* shimazakiite-4O (Ca2B2O5): ML-r2SCAN largest thickness coupling k2 0.1 %